Surrogate-model predictions

{"compound": "SiC", "space_group": "F-43m", "system": "F migration by the interstitial mechanism, 3C, charge +1", "method": "ML-predicted HSE06", "migration barrier [eV]": 2.79}